Estimated by a model fitted to DFT

B substituting for Si paired with a Ba atom occupying a C site in 3C-SiC was studied in surrogate HSE06 (remark: shallow levels aren't counted), where its thermodynamic charge transition level (0/-1) from the valence band equals 1.59 eV. B on Al's site next to a vacancy of Al in sapphire (Al2O3) was studied in ML-predicted HSE06, where its binding energy (positive if they attract) (B_Al(0) + v_Al(0) → B_Al–v_Al(0)) equals 1.02 eV. Within ML-estimated HSE06 hybrid DFT, C on O's site next to interstitial vanadium (V, which isn't a vacancy) in monoclinic HfO2 (P21/c) (remark: shallow levels aren't counted) is found to have a (2-/3-) level relative to the valence band maximum of 5.39 eV.